Surrogate-model predictions

cubic V3Sb (110)/orthorhombic scandium aluminate (100) stack / estimated r²SCAN+rVV10 (remark: this method failed a lab check: work of separation) / work of separation (WoS) 2.7 J m-2
orthorhombic copper monotelluride (001)/trigonal MgBe2N2 (0001) stack / estimated r²SCAN+rVV10 (remark: this method failed a lab check: work of separation) / work of separation (WoS) 0.3 J m-2
cubic ytterbium (100)/perovskite yttrium scandate (001) stack / estimated r²SCAN+rVV10 (remark: this method failed a lab check: work of separation) / work of separation (WoS) 1.4 J m-2
Fm-3m YSb(100) on Im-3m W(110) / estimated r²SCAN+rVV10 / work of separation (WoS) 2.5 J m-2
anti-ThCr2Si2-type Gd2BiO2 (001)/orthorhombic cobalt monoboride (210) stack / estimated r²SCAN+rVV10 / work of separation (WoS) 3 J m-2
P-3m1 Zr5Te6(11-20) on F-43m ZnSe(110) / estimated r²SCAN+rVV10 (remark: this method failed a lab check: work of separation) / work of separation (WoS) 0.7 J m-2
cubic magnesium aluminate (111)/monoclinic tantalum pentoxide (100) stack / estimated r²SCAN+rVV10 / work of separation (WoS) 2 J m-2
pyrite-type palladium diarsenide (100)/rhombohedral HgIn (10-14) stack / estimated r²SCAN+rVV10 / work of separation (WoS) 1.4 J m-2
P63/mmc Hf(0001) on R-3m Bi3Se4(0001) / estimated r²SCAN+rVV10 / work of separation (WoS) 3.3 J m-2
orthorhombic Ba2ZnAs2 (010)/cubic silver oxide (110) stack / estimated r²SCAN+rVV10 / work of separation (WoS) 1.7 J m-2
orthorhombic scandium monosilicide (001)/tetragonal Zr5Te4 (110) stack / estimated r²SCAN+rVV10 / work of separation (WoS) 1.3 J m-2
cubic niobium carbide (100)/orthorhombic perovskite SRO (010) stack / estimated r²SCAN+rVV10 / work of separation (WoS) 2.1 J m-2
P-6m2 TaN(11-20) on Fm-3m Xe(111) / estimated r²SCAN+rVV10 (remark: this method failed a lab check: work of separation) / work of separation (WoS) 0.1 J m-2
tetragonal molybdenum disilicide (101)/FeB-type zirconium monogermanide (010) stack / estimated r²SCAN+rVV10 / work of separation (WoS) 2.9 J m-2
cubic yttrium hexaboride (110)/α-W (110) stack / estimated r²SCAN+rVV10 / work of separation (WoS) 4.2 J m-2
rock-salt terbium arsenide (100)/zinc-blende zinc telluride (110) stack / estimated r²SCAN+rVV10 (remark: this method failed a lab check: work of separation) / work of separation (WoS) 0.6 J m-2